Li2SrCl4 in I-42d
functional: ML-DFT (r2SCAN)
largest shear d: 18.8 pC/N

Ca4P2S in I-42d
functional: ML-DFT (r2SCAN)
largest shear d: 15.1 pC/N

Ir2Cr in P-6m2
functional: ML-DFT (r2SCAN)
largest shear d: 5.8 pC/N

Tm3FeO6 in Cmc21
functional: ML-r2SCAN+U and HSE06
largest shear d: 5.0 pC/N

In2HgTe4 in I-4
functional: ML-r2SCAN+rVV10 and r2SCAN
largest shear d: 11.8 pC/N

CrMnAsO6 in P42nm
functional: ML-r2SCAN+U and HSE06
largest shear d: 0.94 pC/N

Mg2TeS in P3m1
functional: ML-r2SCAN+rVV10 and r2SCAN
largest shear d: 15.7 pC/N

MoNbLiO6 in P-421m
functional: ML-DFT (r2SCAN)
largest shear d: 47 pC/N

VSBr in F-43m
functional: ML-DFT (r2SCAN)
largest shear d: 3.8 pC/N

CaCd2Se2S in P3m1
functional: ML-r2SCAN+rVV10 and r2SCAN
largest shear d: 20.2 pC/N

In5Sb3Te3 in Pmm2
functional: ML-r2SCAN+rVV10 and r2SCAN
largest shear d: 7.7 pC/N

Zn3P2Se8 in P-4n2
functional: ML-DFT (r2SCAN)
largest shear d: 1.72 pC/N

CdMgSi2As4 in I-4
functional: ML-DFT (r2SCAN)
largest shear d: 2.88 pC/N

Sr3CaGe2 in Pmc21
functional: ML-DFT (r2SCAN)
largest shear d: 11.8 pC/N

SrGe3Te4 in Pm
functional: ML-r2SCAN+rVV10 and r2SCAN
largest shear d: 83 pC/N

Mg2Ba6Te3Se4S in I-4
functional: ML-r2SCAN+rVV10 and r2SCAN
largest shear d: 7.8 pC/N

Ca4As2Te in I-42d
functional: ML-DFT (r2SCAN)
largest shear d: 13.8 pC/N

Cu2SiS2Se in Cmc21
functional: ML-DFT (r2SCAN)
largest shear d: 3.07 pC/N

Cd15PdTe15 in Pmn21
functional: ML-DFT (r2SCAN)
largest shear d: 6.1 pC/N

MgZnSn2As4 in I-4
functional: ML-DFT (r2SCAN)
largest shear d: 1.54 pC/N

Zn3P2O8 in P-4n2
functional: ML-DFT (r2SCAN)
largest shear d: 7.3 pC/N

MgMn2SnO6 in R3
functional: ML-r2SCAN+U and HSE06
largest shear d: 5.8 pC/N

Ge2Te2SO in P63mc
functional: ML-r2SCAN+rVV10 and r2SCAN
largest shear d: 19.5 pC/N

CrNiCl3 in R3
functional: ML-r2SCAN+U and HSE06
largest shear d: 4.8 pC/N